Learned estimates of DFT results for possibly hypothetical materials:

Cs4BaCdTe4 in I222, (010) surface
functional: ML-r²SCAN+rVV10
ionization potential: 3.6 eV

largely disordered AlZr on amorphous Al2O3 with 7 O/nm² between them
functional: ML-r2SCAN meta-GGA
remark: a learned potential made the glass; this method failed a lab check
effective work function: 3.5 eV

YTc3Si2 in Cccm, (011) surface
functional: ML-r2SCAN meta-GGA
adsorption energy of F by r2SCAN: -2.0 eV

Al19.3Hf14.6Si5.5O43.6N17 glass
functional: ML-r2SCAN meta-GGA
remark: a learned potential made the glass
static dielectric constant: 13

Th2N2Te(101) [I4/mmm]/Zn2PN3(100) [Cmc21] heterojunction
functional: ML-r²SCAN+rVV10 with HSE06 band edges
valence offset (film less substrate): 1.3 eV

Ga in Fd-3m, #227, dilute limit of Al doping
functional: ML-r2SCAN meta-GGA
heat of solution from its element: 0.2 eV

single-layer Bi2Se3/TiSe2 interface
functional: ML-r²SCAN+rVV10
unrelaxed work of separation: 0.2 J/m²

Ni7AsP2 in I4/mmm, #139
functional: ML-r2SCAN meta-GGA
estimated band gap: 0.0 eV

monolayer ZrSe2 on Ag(110)
functional: ML-r²SCAN+rVV10 with HSE06 band edges
remark: this method failed a lab check
electron barrier: 0.2 eV

Ba2ZrO4(001) [I4/mmm] with a Sc2O2S(0001) [P63/mmc] overlayer
functional: ML-r²SCAN+rVV10
remark: this method failed a lab check
work of separation: 0.8 J/m²

Re3Rb2Cs4N9 in P-1, #2, (11-1) face
functional: ML-r²SCAN+rVV10
ionization potential: 3.2 eV

AlCoSr3O6 in C2/c, #15
functional: ML-r²SCAN+U
mean electron effective mass: 13 electron masses

Y22.8La10Al7.2O60 glass
functional: ML-r²SCAN+rVV10
remark: a learned potential made the glass
formation energy: -3.7 eV/atom

MgNaPO4 in P-1, #2
functional: ML-HSE06 hybrid DFT
electronic permittivity: 2.4

Li2Ge6O13 in C2/m, #12
functional: ML-r2SCAN meta-GGA
static dielectric constant: 12

yttrium-germanium-selenium glass (7 at.% Y, 29 at.% Ge and 64 at.% Se)
functional: ML-r²SCAN with HSE06's shift
remark: a learned potential made the glass; this method failed a lab check
estimated Tauc gap: 1.7 eV